Estimates, from a fitted model

# ML-estimated highest Γ-point phonon frequency [cm⁻¹]; ML-estimated coefficient of thermal conductivity [W/(m K)]; ML-estimated compression modulus [gigapascals]; ML-estimated volume per atom [Å^3]; ML-estimated characteristic Debye temperature [K]
SrPb6 | 112, 15.3, 37.5, 30.8, 116
Ba2V2CdO8 | 892, 1.74, 77, 15.08, 332
KLiAs2O6 | 953, 2.75, 45.8, 13.59, 391
MgTeP | 377, 2.68, 40.7, 24.8, 256
F2 | 1108, 2.33, 4.01, 15.15, 157
H3P | 2844, 5.7, 4.73, 13.85, 235
BTe | 1041, 37.9, 37.9, 21.2, 257
VInMoO7 | 1013, 2.39, 38.2, 15.60, 307